{"compound": "Ti2GeC", "space_group": "P-1", "system": "(001) surface", "method": "ML-RPBE", "DFT (RPBE) adsorption energy for H* [eV]": -0.19}
{"compound": "ordered Hf0.75Ti0.25N (10-11) surface", "space_group": "R-3m", "method": "ML-r2SCAN", "adsorption energy of NH3 calculated with the r²SCAN functional [eV]": -1.51}
{"compound": "Sn2Ni14FeCrGe2 (10-11) surface", "space_group": "P-3m1", "method": "an ML model of the study of adsorption in HSE06+D4 (starting from r2SCAN's structures)", "adsorption energy of fluorine from HSE06 with the D4 dispersion correction [eV]": -1.04}
{"compound": "K2ZnSnO4", "space_group": "I-4", "system": "(100) surface", "method": "ML-r2SCAN", "adsorption energy of H2O calculated with the r²SCAN functional [eV]": -0.96}